Provenance: each value below was estimated by a machine-learned model emulating the named method, and none was calculated or measured. Some random noise has been added.

The ML-r2SCAN+rVV10 value of the interfacial work of separation for the Ir(111)/BaO-ended BaSnO3(001) (cubic perovskite structure) interface after the addition of B at an areal density of 2.9 nm^-2 (remark: this method failed a lab check: a work of adhesion's change between two substrates) is 1.8 J/m².
Modelling the interface between Mo(110) and NbB(111) (CrB structure) containing C at a dose of 6.8e14 cm^-2 (remark: not checked against measurements) with ML-r2SCAN, one finds that the relaxed adhesion energy (work per area to split the interface, minimized over which surface keeps the impurity) is 4.19 J/m2.
According to ML-r2SCAN, the relaxed work of separation (cost per unit area of detaching the film, with the impurity on the more favourable face) for the V(110)/rock salt-type NaF(001) interface after the addition of 11.2 atoms/nm² of N (remark: not checked against measurements) equals 0.7 J/m².
The relaxed work of separation (cost per unit area of detaching the film, with the impurity on the more favourable face) that ML-r2SCAN+rVV10 assigns to Pd(111) on C-ended tungsten carbide-type WC(0001) with 11.4 atoms of H per square nanometre where the two meet (remark: this method has passed no lab check, and failed one on pairs that react) is 1.06 J/m2.
With ML-r2SCAN+rVV10, the interfacial work of separation (both surfaces relaxed, impurity retained by the one that binds it more strongly) for a layer of In(101) on a substrate of FeB-type HfSi(111) with 1.00 ML of C sandwiched between them (remark: this method has passed no lab check, and failed one on pairs that react) is about 1.2 J/m2.
